ML-r2SCAN meta-GGA predicts that rhombohedral SrPd5As3 (R3m, no. 160) has an electrical resistivity at 300 K of 100 uOhm cm. ML-r2SCAN meta-GGA gives monoclinic Ca2Pd6Sc (P2/m, no. 10) an electrical resistivity at 300 K of 10.0 uOhm cm. ML-DFT (PBEsol) predicts that TcAg3HW3N4 (P-4m2) has an electrical resistivity at 300 K of 15.6 uOhm cm. ML-r2SCAN meta-GGA predicts that rhombohedral Ba3Pt7Si2 (R-3m, no. 166) has an electrical resistivity at 300 K of 26.4 uOhm cm. ML-r2SCAN meta-GGA predicts that trigonal Sr2Ca (P-3m1, no. 164) has an electrical resistivity at 300 K of 19.7 uOhm cm. ML-DFT (PBEsol) predicts that orthorhombic BaGaSi (Imm2, no. 44) has an electrical resistivity at 300 K of 81 uOhm cm. ML-r2SCAN meta-GGA predicts that LiCd (Fd-3m) has an electrical resistivity at 300 K of 8.0 uOhm cm. ML-DFT (PBEsol) predicts that tetragonal Ta4Mn11Al9Ru12 (P4/mmm, no. 123) has an electrical resistivity at 300 K of 55 uOhm cm. ML-PBEsol with spin–orbit coupling gives hexagonal Sr2NiCuSb2 (P-6m2, no. 187) an electrical resistivity at 300 K of 29.6 uOhm cm. ML-DFT (PBEsol) predicts that triclinic Pd4Au2Al (P1, no. 1) has an electrical resistivity at 300 K of 9.3 uOhm cm. ML-PBEsol with spin–orbit coupling predicts that tetragonal Th6Sc3Fe4Co5 (P4mm, no. 99) has an electrical resistivity at 300 K of 57 uOhm cm. ML-r2SCAN meta-GGA predicts that VFe2Ag3BP2 (P2) has an electrical resistivity at 300 K of 65 uOhm cm. ML-r2SCAN meta-GGA gives hexagonal V4AlMo3 (P6_3/mmc, no. 194) an electrical resistivity at 300 K of 43.6 uOhm cm. ML-r2SCAN meta-GGA predicts that La2Rh2In (P4/mbm) has an electrical resistivity at 300 K of 115 uOhm cm. ML-r2SCAN meta-GGA gives monoclinic Fe5Ga3Ge2 (P2_1, no. 4) an electrical resistivity at 300 K of 79 uOhm cm. ML-DFT (PBEsol) predicts that trigonal Y2InO3 (P-3m1, no. 164) has an electrical resistivity at 300 K of 36.9 uOhm cm.